Ga2As2HBr (R3m) was studied in ML-r²SCAN+rVV10 shifted to the HSE06 gap, where its threshold energy for direct absorption of 10 per micrometer equals 2.97 eV.
Within ML-r²SCAN+rVV10 shifted to the HSE06 gap, CaAl2Br8 (P-1) is found to have a threshold energy for direct absorption of 10 per micrometer of 6.22 eV.
GeS2Sr (Pmc21) was studied in ML-r²SCAN shifted to the HSE06 gap, where its threshold energy for direct absorption of 10 per micrometer equals 2.12 eV.
Within ML-r²SCAN+U shifted to the HSE06 gap, CrO6ScSr2 (P21/c) is found to have a threshold energy for direct absorption of 10 per micrometer of 1.69 eV.
CaPbTi2O6 (Amm2) was studied in ML-r²SCAN+U shifted to the HSE06 gap, where its threshold energy for direct absorption of 10 per micrometer equals 4.61 eV.
AcBiK2Te4 (P2/m) was studied in ML-r²SCAN shifted to the HSE06 gap+SOC, where its threshold energy for direct absorption of 10 per micrometer equals 1.85 eV.
Cu2MoO12RuSr4 (P1) was studied in ML-r²SCAN+U shifted to the HSE06 gap, where its threshold energy for direct absorption of 10 per micrometer equals 1.65 eV.
BrI2Tl (P-1) was studied in ML-r²SCAN+rVV10 shifted to the HSE06 gap, where its threshold energy for direct absorption of 10 per micrometer equals 2.56 eV.
Within ML-r²SCAN+U+rVV10 shifted to the HSE06 gap, Cl7K3Ti (P4/mbm) is found to have a threshold energy for direct absorption of 10 per micrometer of 3.41 eV.
Within ML-r²SCAN+rVV10 shifted to the HSE06 gap, AuCrO4 (P21/c) is found to have a threshold energy for direct absorption of 10 per micrometer of 1.67 eV.
Within ML-r²SCAN+rVV10 shifted to the HSE06 gap, Au3Ga3HoI13Te (R3) is found to have a threshold energy for direct absorption of 10 per micrometer of 2.97 eV.
F6LiNaNp (P-31c) was studied in ML-r²SCAN shifted to the HSE06 gap, where its threshold energy for direct absorption of 10 per micrometer equals 7.64 eV.